| formula | functional | remark | density [g/cm³] |
|---|---|---|---|
| amorphous W0.56Ni0.26Ti0.09Al0.09 | ML-r²SCAN | a learned potential made the glass | 14.27 |
| amorphous Si59B41 oxynitride with 62% N | ML-r²SCAN+rVV10 | a learned potential made the glass | 2.49 |